# Output of a DFT surrogate for possibly hypothetical materials

## Li2TeS3 (No. 62)
ML-r2SCAN+rVV10 shifted to the HSE06 gap results
double refraction for 589 nm light: 0.44

## Cs3I2Br (No. 164)
ML-r2SCAN+rVV10 shifted to the HSE06 gap results
double refraction for 589 nm light: 0.0037

## Nb2O5 (P41)
ML-r2SCAN shifted to the HSE06 gap results
double refraction for 589 nm light: 0.073

## Li3SbSe3 (No. 14)
ML-r2SCAN+rVV10 shifted to the HSE06 gap results
double refraction for 589 nm light: 0.220

## Tl2Po2Te6Pb4O (No. 12)
ML-r2SCAN shifted to the HSE06 gap with spin–orbit coupling results
double refraction for 589 nm light: 0.72

## Y5Bi3W2O18 (No. 194)
ML-r2SCAN shifted to the HSE06 gap results
double refraction for 589 nm light: 0.035

## BiHg4S2F5 (P21)
ML-r2SCAN shifted to the HSE06 gap with spin–orbit coupling results
double refraction for 589 nm light: 0.27

## MgZr6Sc2AgBi6O25 (P-6m2)
ML-r2SCAN shifted to the HSE06 gap results
double refraction for 589 nm light: 0.193